Machine-learning estimates, not calculations

tetragonal titanium diantimonide (110) on an orthorhombic AuSn$_4$(010) substrate was studied in ML-estimated r2SCAN+rVV10, where its work of separation equals 0.99 J/m².

Within ML-estimated r2SCAN+rVV10, C15 HfMo$_2$(110) on a defect chalcopyrite zinc aluminum selenide (100) substrate (remark: this method failed a lab check: work of separation) is found to have a work of separation of 1.9 J/m².